I4/mcm Co2B(101) on P63/mmc LiO(10-10) by ML-r2SCAN+rVV10 with HSE06 band edges (remark: this method failed a lab check) -> electron barrier 2.87 eV
AlLa2N3 in C2/c by ML-r2SCANh -> electronic permittivity 6.78
cubic lanthanum monoselenide (100) grown on tetragonal Ba2OTe (001) by ML-r2SCAN+rVV10 (remark: this method failed a lab check) -> work of separation 0.49 J/m²
AgCs4IBr2 in P2/m, Ag-on-Br antisite (Ag(Br)) by ML-r2SCAN+rVV10 with HSE06 band edges (remark: further charges may be stable) -> transition level above valence band (0/-1) 1.89 eV
BiCaMnF in P4/nmm by ML-r2SCAN+rVV10 -> formation energy -1.86 eV per atom
SnWN4 (110) surface in C2/m by ML-r2SCAN+U -> surface energy 0.61 J/m²
PdS in P4_2/m, H interstitial (H(i)) by an ML model of the study of a defect (r2SCAN, against HSE06's band edges) (remark: further charges may be stable) -> defect's formation energy in mid-gap, under the growth that favours it 0.31 eV
SnMgN2 (101) surface in I4_1/amd, from the bulk band edges by ML-r2SCAN -> ionization potential 4.92 eV
Pu3ThTl2O12 in C2/m by ML-r2SCAN -> hole mass 5.2 m_e
Ga0.5625In0.4375As/In0.875Ga0.125As0.3125P0.6875 heterojunction, strained to InP (110) by ML-HSE06 with spin–orbit coupling (remark: this method failed a lab check) -> electron barrier from the first layer into the second 0.19 eV
In0.1875Ga0.8125P0.8125Sb0.1875/Al0.5625Ga0.4375As0.625Sb0.375 heterojunction, strained to GaAs (110) by ML-HSE06 with spin–orbit coupling (remark: this method failed a lab check) -> electron barrier from the first layer into the second -0.13 eV
Sn2SrO5 in Cmcm by ML-r2SCAN -> bulk modulus 130 GPa
film of iron (110) on zinc gallate (001) (spinel structure) by ML-r2SCAN+rVV10 with HSE06 band edges -> electron barrier 0.83 eV
Zr2Co2Si2Sn in C2/m by ML-HSE06 -> estimated band gap 0.00 eV
MoTh2C3 (130) surface in Immm by ML-r2SCAN -> work function 2.85 eV
Ta2NiO6 (100) surface in C2/c by ML-r2SCAN+rVV10 -> surface energy 1.16 J/m²